## junction between GaSb0.5625As0.4375 and In0.875Al0.125As0.5625Sb0.4375 grown on In0.625Ga0.375As0.5625Sb0.4375(001)
ML-HSE06 with spin–orbit coupling results
remark: this method failed a lab check
CBM of In0.875Al0.125As0.5625Sb0.4375 relative to GaAs0.4375Sb0.5625: -0.09 eV

## junction between GaSb0.25As0.75 and Al0.125Ga0.875As0.8125Sb0.1875 grown on In0.625Al0.0625Ga0.3125As0.625P0.375(001)
ML-HSE06 with spin–orbit coupling results
remark: this method failed a lab check
CBM of Al0.125Ga0.875As0.8125Sb0.1875 relative to GaAs0.75Sb0.25: 0.08 eV